Please note that all values here are machine-learned estimates of the indicated method's results, not actual calculations or measurements. Some random noise has been added.

Property: impurity-modified work of separation; system: Sb(0001) on wurtzite-type AlN(11-20) with 7.5 atoms of O per square nanometre between them (remark: not checked against measurements); surrogate r2SCAN value: 0.6 J/m².
Question: For Be(0001)/B-ended aluminium diboride-type NbB2(0001) with 5.2 F atoms per square nanometre between film and substrate (remark: not checked against measurements), what is the interfacial work of separation (both surfaces relaxed, impurity retained by the one that binds it more strongly) in surrogate r2SCAN? Answer: 1.6 J/m2.
The short answer is that the surrogate r2SCAN relaxed work of adhesion for the Pd(111)/polar orthorhombic hafnia-type ZrO2(210) interface after the addition of 12.9 atoms of F per square nanometre (remark: not checked against measurements) is 1.30 J/m².
In the surrogate r2SCAN description of the interface between Os(0001) and CaF2(111) (fluorite structure) containing 7.9e14 atoms/cm² of B (remark: not checked against measurements), the relaxed film-substrate work of separation is 0.4 J/m2.
In the surrogate r2SCAN+rVV10 description of the W(110)/MgO(110) (rock salt structure) boundary decorated with Mg at 12.7 atoms per nm² (remark: this method failed a lab check: a work of adhesion's change between two substrates), the relaxed work of separation (cost per unit area of detaching the film, with the impurity on the more favourable face) is about 2.2 J/m².
Method: surrogate r2SCAN; property: work of separation (relaxed separated slabs minus the joined interface, per unit area, with the impurity on its preferred side); structure: the Bi(0001)/CuAl2-type Ta2Si(101) junction incorporating S impurities at 6.5e14 cm⁻² (remark: not checked against measurements); value: about 0.2 J/m².
With exchange and correlation described by surrogate r2SCAN+rVV10, the separation energy per unit area (after relaxation, impurity kept on the side that minimizes the energy) for the interface between Ta(110) and rock salt-type HfC(001) containing an amount of C equivalent to 1 ML (remark: this method has passed no lab check, and failed one on pairs that react) is 2.54 J/m².
In the case of the Ta(110)/molybdenum disilicide-type MoSi2(001) interface after the addition of a sheet density of 2.2e14 O atoms per cm² (remark: not checked against measurements), the interfacial work of separation (both surfaces relaxed, impurity retained by the one that binds it more strongly) from surrogate r2SCAN is 2.6 J/m2.
The value we adopt for the surrogate r2SCAN work of separation after relaxation of Co2Si-type Ni2Si(210) covered first with S at an areal density of 3.2 nm^-2 and then with Sn(100) (remark: not checked against measurements) is 1.0 J/m².
The surrogate r2SCAN+rVV10 result for the relaxed work of separation (cost per unit area of detaching the film, with the impurity on the more favourable face) of the Cu(111)/Fe2P-type Pd2Si(0001) stack with 9.7 H atoms per square nanometre between the layers (remark: this method has passed no lab check, and failed one on pairs that react) is about 2.19 J/m².
At the surrogate r2SCAN level, the interfacial work of separation (both surfaces relaxed, impurity retained by the one that binds it more strongly) for Pb(001) deposited over Ti at 1.56 monolayer coverage on TiO2-ended SrTiO3(001) (cubic perovskite structure) (remark: not checked against measurements) is 2.4 J/m².
Modelling the Co(0001)/LiF(001) (rock salt structure) interface after the addition of S at a coverage of 1/3 ML (remark: this method failed a lab check: a work of adhesion's change between two substrates) with surrogate r2SCAN+rVV10, one finds that the separation energy per unit area (after relaxation, impurity kept on the side that minimizes the energy) is 0.22 J/m2.
The relaxed separation work that surrogate r2SCAN assigns to the RuAl(110)/VC(001) (rock salt structure) interface with F at a coverage of 0.17 ML (remark: not checked against measurements) is about 1.6 J/m².
Estimated relaxed separation work (lower of the values for leaving the impurity on the film or on the substrate) for an overlayer of Fe(110) on rutile-type ZnF2(110) with 6.1 atoms/nm² of O at the buried interface (remark: not checked against measurements) (surrogate r2SCAN): 0.65 J/m².
The surrogate r2SCAN+rVV10 result for the relaxed work of adhesion of Na2O(111) (antifluorite structure) coated with Ir(001), with 11.5 H atoms per square nanometre at the boundary (remark: this method failed a lab check: a work of adhesion's change between two substrates) is about 0.9 J/m².
